# Machine-learning estimates for real and hypothetical materials (not first-principles results)

Within ML-r2SCAN meta-GGA, ZnAl₃O₅ (space group C2/c, #15) is found to have a hole effective mass mp* of 2.06 m_e.